According to ML-r2SCAN+rVV10, SrErV6Br18 [P-31c] has a hole density of states mass of 14.8 m_e.

According to ML-r2SCAN+rVV10, K2MnZr2Se6 [C2/m] has a hole density of states mass of 5.5 m_e.

At the ML-r2SCAN+rVV10 level, LaY2GaSe6 [Cmc21] shows a hole density of states mass of 1.22 m_e.

According to ML-r2SCAN, Ca₂BeN₂ [I4/mmm] has a hole density of states mass of 2.60 m_e.

At the ML-r2SCAN+rVV10 level, Sr₃Te₂Cl₂ [C2/m] shows a hole density of states mass of 1.59 m_e.

At the ML-r2SCAN level, Co2Ge3Se3 [R-3] shows a hole density of states mass of 0.292 m_e.

According to ML-r2SCAN+rVV10, Ca₃Ga₆As₄P₂ [P2/m] has a hole density of states mass of 0.51 m_e.

At the ML-r2SCAN level, Tl₅VSb₂O₁₂ [I4̄2m] shows a hole density of states mass of 4.0 m_e.

According to ML-r2SCAN, CsRb₂Nd₂TlO₆ [C2] has a hole density of states mass of 7.0 m_e.

At the ML-r2SCAN level, SnVO4F [C2/m] shows a hole density of states mass of 7.2 m_e.

At the ML-r2SCAN level, Na₂AlF₅ [Cmcm] shows a hole density of states mass of 12.3 m_e.

According to ML-r2SCAN, Mg2Sn2As3P [C2] has a hole density of states mass of 0.74 m_e.

According to ML-r2SCAN, Cs3Ca2AuF21 [P21] has a hole density of states mass of 14.5 m_e.

According to ML-r2SCAN, Ra4Ca2V6O9 [P212121] has a hole density of states mass of 6.5 m_e.

At the ML-r2SCAN+rVV10 level, C32H22FeBr8O4S4 [P1] shows a hole density of states mass of 10.7 m_e.

At the ML-r2SCAN+rVV10 level, Cs₅Ce₂Pu₃Ag₅Se₁₅ [P2₁] shows a hole density of states mass of 2.07 m_e.

At the ML-r2SCAN level, Sb₂O₅ [Cmcm] shows a hole density of states mass of 4.9 m_e.

According to ML-r2SCAN+rVV10, C28H28Cl2N2O12 [P-1] has a hole density of states mass of 9.0 m_e.

At the ML-r2SCAN+U level, Sn₂FeTa₃O₁₁ [P1̄] shows a hole density of states mass of 7.4 m_e.

At the ML-r2SCAN level, Tl3Al5O12 [Ia-3d] shows a hole density of states mass of 11.8 m_e.

At the ML-r2SCAN level, Ba₂AlAsO₆ [P1] shows a hole density of states mass of 6.2 m_e.

At the ML-r2SCAN+rVV10 level, InGa₂S₄ [P4/nnc] shows a hole density of states mass of 6.0 m_e.

At the ML-r2SCAN+U level, HfNi₁₂W₇O₄₅ [C2/m] shows a hole density of states mass of 5.3 m_e.

According to ML-r2SCAN, CaTe(NO₄)₂ [C2/m] has a hole density of states mass of 6.1 m_e.